# ML estimates for known or invented materials

crystal & method & remark & valence band offset ΔEv (positive if lower in the substrate) [eV] \\
\hline
TaON(100)/Sb₂Se₃(100), lattice match 2 & ML-r2SCAN+rVV10 with HSE06 band edges & - & -1.72 \\
BAs(110)/NaInS₂(10-14) & ML-r2SCAN+rVV10 with HSE06 band edges & - & 1.70 \\
CsICl₂(01-12)/TiS₂(0001) & ML-r2SCAN+rVV10 with HSE06 band edges & - & -0.76 \\
SrTiO₃(100)/LaYO₃(001) & ML-r2SCAN+rVV10 with HSE06 band edges & - & -0.17 \\
CaMg₂As₂(10-11)/Ba₃W₂O₉(11-23) & ML-r2SCAN+rVV10 with HSE06 band edges & - & 4.00 \\
Al₄CO₄(110)/NbRuSb(110) & ML-r2SCAN+rVV10 with HSE06 band edges & - & -2.40 \\
LiCl(100)/ZnSnF₆(01-12) & ML-r2SCAN+rVV10 with HSE06 band edges & - & 3.82 \\
Pm-3m PbTiO3(100) on Cmcm CaPtO3(110) & ML-r2SCAN+rVV10 with HSE06 band edges & - & -0.46 \\
La₂Si₂O₇(011)/CaZrO₃(001) & ML-r2SCAN+rVV10 with HSE06 band edges & - & -0.10 \\
SrNiF₆(11-20)/SnTe(100) & ML-r2SCAN+rVV10 with HSE06 band edges & - & -3.69 \\
P-3m1 CaMg2Sb2(0001) on P63/mmc Na3P(0001) & ML-r2SCAN+rVV10 with HSE06 band edges & - & 0.79 \\
SiC(110) (F-43m)/CuGaS₂(101) & ML-r2SCAN+rVV10 with HSE06 band edges & - & -0.62 \\
ThSe₂(100)/SrTiO₃(100) & ML-r2SCAN+rVV10 with HSE06 band edges & - & 1.07 \\
AgGaSe₂(110)/KZnF₃(110) & ML-r2SCAN+rVV10 with HSE06 band edges & - & 3.50 \\
R-3m RbLaSe2(10-14) on I4/mmm Ca4P2O(001) & ML-r2SCAN+rVV10 with HSE06 band edges & - & -1.04 \\
NdAlO₃(0001)/cubic CdS(110) & ML-r2SCAN+rVV10 with HSE06 band edges & 4f levels left out & -1.60 \\
ZnSe(110)/BaHCl(001) & ML-r2SCAN+rVV10 with HSE06 band edges & - & 0.56 \\
CaS(100)/CuGaO₂(01-12) & ML-r2SCAN+rVV10 with HSE06 band edges & - & -0.17 \\
CdCN₂(11-20)/BaSiO₃(001) & ML-r2SCAN+rVV10 with HSE06 band edges & - & 1.99 \\
Cmc21 Cs2S3(110) on P21/m ZrS3(001) & ML-r2SCAN+rVV10 with HSE06 band edges & - & 1.34 \\
CsCl(100)/CdP₂(100) & ML-r2SCAN+rVV10 with HSE06 band edges & - & -3.05 \\
B(11-20)/MgGeN₂(010) & ML-r2SCAN+rVV10 with HSE06 band edges & - & 2.98 \\
Fm-3m MgO(100) on Cm InGa3N4(010) [wurtzite (11-20)] & ML-r2SCAN+rVV10 with HSE06 band edges & - & -1.61 \\
AgGaSe₂(101)/Sr₃BiN(110) & ML-r2SCAN+rVV10 with HSE06 band edges & - & -1.44 \\